# Neural-network predictions for known or invented materials

ML-r2SCAN run on Ti5Re21Si3 (R3m) finished: estimated E_gap = 0.00 eV
ML-r2SCAN+rVV10 run on HfTi2N4 (R32) finished: estimated E_gap = 0.09 eV